# Neural-network predictions for materials that may not exist

Within ML-HSE06 + SOC, the Ga$_{0.8125}$In$_{0.1875}$As/ZnTe$_{0.5}$Se$_{0.5}$ heterojunction, pseudomorphic on InP(001) (remark: this method failed a lab check) is found to have a conduction band offset ΔE$_c$ (positive if lower in In$_{0.1875}$Ga$_{0.8125}$As) of 0.83 eV.
the GaSb$_{0.0625}$As$_{0.9375}$/MgSe$_{0.75}$S$_{0.25}$ heterojunction, pseudomorphic on InP(001) was studied in ML-HSE06 + SOC (remark: this method failed a lab check), where its conduction band offset ΔE$_c$ (positive if lower in GaAs$_{0.9375}$Sb$_{0.0625}$) equals 0.82 eV.
the Cd$_{0.5625}$Hg$_{0.4375}$Se/GaSb heterojunction, pseudomorphic on ZnTe(001) was studied in ML-HSE06 + SOC (remark: this method failed a lab check), where its conduction band offset ΔE$_c$ (positive if lower in Hg$_{0.4375}$Cd$_{0.5625}$Se) equals 1.07 eV.
the InAs/AlSb$_{0.6875}$P$_{0.3125}$ heterojunction, pseudomorphic on In$_{0.77}$Ga$_{0.23}$As(001) was studied in ML-HSE06 + SOC (remark: this method failed a lab check), where its conduction band offset ΔE$_c$ (positive if lower in InAs) equals 1.01 eV.
Within ML-HSE06 + SOC, the In$_{0.1875}$Ga$_{0.8125}$As$_{0.625}$Sb$_{0.375}$/Zn$_{0.375}$Hg$_{0.625}$Se heterojunction, pseudomorphic on CdS$_{0.125}$Se$_{0.875}$(001) (remark: this method failed a lab check) is found to have a conduction band offset ΔE$_c$ (positive if lower in In$_{0.1875}$Ga$_{0.8125}$As$_{0.625}$Sb$_{0.375}$) of -0.56 eV.
InAs0.9375Sb0.0625/In0.125Ga0.875Sb on GaSb(110) was studied in ML-HSE06 + SOC (remark: this method failed a lab check), where its conduction band offset ΔE$_c$ (positive if lower in InAs$_{0.9375}$Sb$_{0.0625}$) equals 0.87 eV.
Within ML-HSE06 + SOC, the AlSb$_{0.4375}$As$_{0.5625}$/MgTe$_{0.125}$S$_{0.875}$ heterojunction, pseudomorphic on GaAs(001) (remark: this method failed a lab check) is found to have a conduction band offset ΔE$_c$ (positive if lower in AlAs$_{0.5625}$Sb$_{0.4375}$) of 0.20 eV.
Within ML-HSE06 + SOC, the Cd$_{0.375}$Hg$_{0.625}$S/In$_{0.6875}$Al$_{0.3125}$As$_{0.25}$P$_{0.75}$ heterojunction, pseudomorphic on In$_{0.375}$Al$_{0.625}$As(001) (remark: this method failed a lab check) is found to have a conduction band offset ΔE$_c$ (positive if lower in Hg$_{0.625}$Cd$_{0.375}$S) of 1.19 eV.